Neural-network predictions for materials that may not exist (not simulated directly).

With ML-r2SCAN+rVV10, we obtain for amorphous As34In10Se56 (remark: a learned potential made the glass) a mass density of 4.74 g/cm^3. Calculations on Ti<sub>0.74</sub>Al<sub>0.22</sub>Zr<sub>0.04</sub>O<sub>1.89</sub> glass with ML-r2SCAN+rVV10 (remark: a learned potential made the glass) yield a mass density of 3.87 g/cm^3. Calculations on Sc<sub>0.56</sub>Mg<sub>0.35</sub>Zr<sub>0.09</sub>O<sub>1.37</sub> glass with ML-r2SCAN+rVV10 (remark: a learned potential made the glass) yield a mass density of 3.79 g/cm^3. With ML-r2SCAN+rVV10, we obtain for amorphous Ti53H29La18 oxide (remark: a learned potential made the glass) a mass density of 4.46 g/cm^3. Calculations on aluminum silicon yttrium boron oxynitride glass (Al<sub>0.45</sub>Si<sub>0.38</sub>Y<sub>0.12</sub>B<sub>0.05</sub>O<sub>1.449</sub>N<sub>0.161</sub>) with ML-r2SCAN+rVV10 (remark: a learned potential made the glass) yield a mass density of 3.09 g/cm^3. With ML-r2SCAN+rVV10, we obtain for Ti<sub>0.66</sub>Ge<sub>0.34</sub>O<sub>x</sub> glass (remark: a learned potential made the glass) a mass density of 3.93 g/cm^3. Calculations on Y<sub>0.66</sub>Al<sub>0.26</sub>Hf<sub>0.08</sub>O<sub>1.54</sub> glass with ML-r2SCAN+rVV10 (remark: a learned potential made the glass) yield a mass density of 5.12 g/cm^3. Calculations on P<sub>0.51</sub>Se<sub>0.31</sub>Sb<sub>0.18</sub> glass with ML-r2SCAN+rVV10 (remark: a learned potential made the glass) yield a mass density of 4.03 g/cm^3. With ML-r2SCAN+rVV10, we obtain for Ta<sub>0.57</sub>Ge<sub>0.34</sub>Y<sub>0.09</sub>O<sub>2.24</sub> glass (remark: a learned potential made the glass) a mass density of 6.25 g/cm^3. Calculations on Te<sub>0.74</sub>Ge<sub>0.17</sub>Sb<sub>0.09</sub> glass with ML-r2SCAN+rVV10 (remark: a learned potential made the glass) yield a mass density of 5.58 g/cm^3. Calculations on silicon boron aluminum oxynitride glass (Si<sub>0.8</sub>B<sub>0.16</sub>Al<sub>0.04</sub>O<sub>0.551</sub>N<sub>0.899</sub>) with ML-r2SCAN+rVV10 (remark: a learned potential made the glass) yield a mass density of 2.72 g/cm^3. Calculations on amorphous Si56Y31Al13 oxynitride with 50% N with ML-r2SCAN+rVV10 (remark: a learned potential made the glass) yield a mass density of 3.74 g/cm^3. Calculations on Ga<sub>0.3</sub>Zn<sub>0.3</sub>In<sub>0.28</sub>Sn<sub>0.12</sub>O<sub>1.41</sub> glass with ML-r2SCAN+rVV10 (remark: a learned potential made the glass) yield a mass density of 6.05 g/cm^3. Calculations on Nb<sub>0.35</sub>Zr<sub>0.26</sub>Hf<sub>0.25</sub>Al<sub>0.14</sub>O<sub>2.1</sub> glass with ML-r2SCAN+rVV10 (remark: a learned potential made the glass) yield a mass density of 5.84 g/cm^3. Calculations on Zr<sub>0.73</sub>Ge<sub>0.15</sub>Ta<sub>0.12</sub>O<sub>2.06</sub> glass with ML-r2SCAN+rVV10 (remark: a learned potential made the glass) yield a mass density of 5.70 g/cm^3. With ML-r2SCAN+rVV10, we obtain for zirconium oxynitride glass (ZrO<sub>0.706</sub>N<sub>0.863</sub>) (remark: a learned potential made the glass) a mass density of 5.59 g/cm^3. With ML-r2SCAN+rVV10, we obtain for amorphous Si24.7Na7Zr5.2O63.2 (remark: a learned potential made the glass) a mass density of 2.69 g/cm^3. Calculations on Se<sub>0.44</sub>S<sub>0.3</sub>Si<sub>0.26</sub> glass with ML-r2SCAN+rVV10 (remark: a learned potential made the glass) yield a mass density of 2.85 g/cm^3. Calculations on Se<sub>0.67</sub>Al<sub>0.22</sub>As<sub>0.11</sub> glass with ML-r2SCAN+rVV10 (remark: a learned potential made the glass) yield a mass density of 4.04 g/cm^3. Calculations on amorphous Zn69Ga23W8 oxide with ML-r2SCAN+rVV10 (remark: a learned potential made the glass) yield a mass density of 5.71 g/cm^3. Calculations on amorphous Hf–Ti–Si–Al–O–N (20.5 at.% Hf, 11.2 at.% Ti, 5.4 at.% Si, 1.5 at.% Al, 30.7 at.% O and 30.7 at.% N) with ML-r2SCAN+rVV10 (remark: a learned potential made the glass) yield a mass density of 7.34 g/cm^3. Calculations on B<sub>0.65</sub>Si<sub>0.27</sub>Hf<sub>0.08</sub>O<sub>1.68</sub> glass with ML-r2SCAN+rVV10 (remark: a learned potential made the glass) yield a mass density of 2.52 g/cm^3. Calculations on amorphous Pb81Zr19 oxide with ML-r2SCAN+rVV10 (remark: a learned potential made the glass) yield a mass density of 7.57 g/cm^3. Calculations on amorphous Zr68B32 with ML-r²SCAN (remark: a learned potential made the glass) yield a mass density of 6.16 g/cm^3. With ML-r²SCAN, we obtain for non-crystalline Ni<sub>0.36</sub>Ti<sub>0.3</sub>Al<sub>0.28</sub>P<sub>0.06</sub> (remark: a learned potential made the glass) a mass density of 5.45 g/cm^3. With ML-r2SCAN+rVV10, we obtain for Y<sub>0.62</sub>La<sub>0.27</sub>Ta<sub>0.11</sub>O<sub>1.61</sub> glass (remark: a learned potential made the glass) a mass density of 5.86 g/cm^3. With ML-r2SCAN+rVV10, we obtain for amorphous Sn82Si7Al7Zn4 oxide (remark: a learned potential made the glass) a mass density of 6.10 g/cm^3. With ML-r2SCAN+rVV10, we obtain for Se<sub>0.43</sub>Te<sub>0.35</sub>Ge<sub>0.22</sub> glass (remark: a learned potential made the glass) a mass density of 4.76 g/cm^3. Calculations on Ba<sub>0.82</sub>In<sub>0.18</sub>O<sub>1.09</sub> glass with ML-r2SCAN+rVV10 (remark: a learned potential made the glass) yield a mass density of 5.66 g/cm^3. Calculations on silicon aluminum oxynitride glass (Si<sub>0.67</sub>Al<sub>0.33</sub>O<sub>1.623</sub>N<sub>0.141</sub>) with ML-r2SCAN+rVV10 (remark: a learned potential made the glass) yield a mass density of 2.50 g/cm^3. With ML-r2SCAN+rVV10, we obtain for aluminum silicon boron zirconium oxynitride glass (Al<sub>0.4</sub>Si<sub>0.24</sub>B<sub>0.2</sub>Zr<sub>0.16</sub>O<sub>1.322</sub>N<sub>0.252</sub>) (remark: a learned potential made the glass) a mass density of 3.19 g/cm^3. With ML-r²SCAN, we obtain for non-crystalline Fe<sub>0.74</sub>B<sub>0.14</sub>Mo<sub>0.12</sub> (remark: a learned potential made the glass) a mass density of 7.86 g/cm^3.